# Values estimated by a neural network for possibly hypothetical materials

- MgNbCr4 [No. 216]: ML-r2SCAN interband imaginary permittivity ε″ at 1.5 eV 44.1
- Ni6Ge2C [No. 123]: ML-r2SCAN interband imaginary permittivity ε″ at 1.5 eV 31.0
- YAuSn [No. 187]: ML-r2SCAN interband imaginary permittivity ε″ at 1.5 eV 23.0
- Zr2ZnIn3 [No. 109]: ML-r2SCAN interband imaginary permittivity ε″ at 1.5 eV 23.5
- Ti2Nb4Sb2Mo [P-62m]: ML-r2SCAN interband imaginary permittivity ε″ at 1.5 eV 35.5
- Sc3Pt3Si2Ga [Amm2]: ML-r2SCAN interband imaginary permittivity ε″ at 1.5 eV 18.3
- Y2GaB2 [No. 65]: ML-r2SCAN interband imaginary permittivity ε″ at 1.5 eV 15.0
- Cu3Cd [No. 194]: ML-r2SCAN interband imaginary permittivity ε″ at 1.5 eV 6.20
- YbAsIn [No. 189]: ML-r2SCAN interband imaginary permittivity ε″ at 1.5 eV 10.8
- Ta9V8Cr12Ga3Sb4 [No. 99]: ML-r2SCAN interband imaginary permittivity ε″ at 1.5 eV 27.9
- RhRuSn2 [No. 129]: ML-r2SCAN interband imaginary permittivity ε″ at 1.5 eV 20.0
- Y4Sc5Ag [No. 12]: ML-r2SCAN interband imaginary permittivity ε″ at 1.5 eV 20.7